crystal	space group	case	method	remark	result
CaNaO6OsTa(001) slab	#129	-	ML-r²SCAN	-	surface energy γ 1.07 J m⁻²
Ba2Nb2O5	P4/mmm	-	ML-r²SCAN	-	rigidity modulus 84 GPa
CuSe bilayer (space group No. 194)	-	-	ML-r2SCAN+rVV10	this method failed a lab check	interlayer separation energy 0.374 J m⁻²
Ti2AlC on AlSb(110)	-	-	ML-r²SCAN	-	γ_int 0.72 J m⁻²
Sn3SbP3	Pnma	temperature: 300	ML-r²SCAN	-	isotopically pure average lattice thermal conductivity at room temperature (r2SCAN, BTE) 5.9 W/(m K)
a-In0.13Sb0.47Te0.4	-	-	ML-r2SCAN+rVV10	a learned potential made the glass	energy of formation ΔE_f -0.03 eV per atom
As4Si2W	#187	-	ML-HSE06	-	electronic contribution to the dielectric constant 12.0
Ba3Cu2Mn3Ni2O13(100) slab	#15	from the bulk band edges	ML-r2SCAN+U	-	ionization potential (IP) 4.13 eV